ML-r2SCAN with HSE06 band edges predicts that the ScRh/Si(001) contact, with Au segregated at the interface (remark: this method failed a lab check) has an electron barrier of 0.3 eV. ML-r2SCAN with HSE06 band edges predicts that PtBi2 on BP(001) (remark: this method failed a lab check) has an electron barrier of 1.2 eV. ML-r2SCAN with HSE06 band edges gives the La₃Sn₇/SiGe(110) contact (remark: this method failed a lab check) an electron barrier of 0.8 eV. ML-r2SCAN with HSE06 band edges predicts that the Rh₂P/SiGe(001) contact (remark: this method failed a lab check) has an electron barrier of 0.7 eV. ML-r2SCAN with HSE06 band edges predicts that NiP3 on ZnTe(001) (remark: this method failed a lab check) has an electron barrier of 1.4 eV. ML-r2SCAN with HSE06 band edges gives the Ta₂Ni/diamond(001) contact (remark: this method failed a lab check) an electron barrier of 4.0 eV. ML-r2SCAN with HSE06 band edges gives the GdB₆/diamond(110) contact (remark: this method failed a lab check; 4f levels left out) an electron barrier of 4.3 eV. ML-r2SCAN with HSE06 band edges gives the TiPt₃/SiGe(001) contact (remark: this method failed a lab check) an electron barrier of 0.7 eV.